Learned estimates of DFT results for known or invented materials (not calculations).

At the ML-r²SCAN+rVV10 with HSE06 band edges level, yttrium hexaboride (110) on a cadmium fluoride (110) substrate (remark: this method failed a lab check) shows a barrier height ΦBn of 0.1 eV.